Surrogate-model predictions

1. I4/mcm Ta2Si(101) on Pm-3m YMg(100): ML-r2SCAN+rVV10 ideal work of separation (W_sep) 3 J m-2
2. orthorhombic Ba2ZnAs2(110) with a cubic AcH2(110) overlayer: ML-r2SCAN+rVV10 (remark: this method failed a lab check: work of separation) ideal work of separation (W_sep) 0.9 J m-2
3. hexagonal Sr(0001) with a β-Ta2N(10-10) overlayer: ML-r2SCAN+rVV10 ideal work of separation (W_sep) 2.2 J m-2
4. orthorhombic Ag3AsS4(010) with an orthorhombic Ag3PS4(010) overlayer: ML-r2SCAN+rVV10 ideal work of separation (W_sep) 0.6 J m-2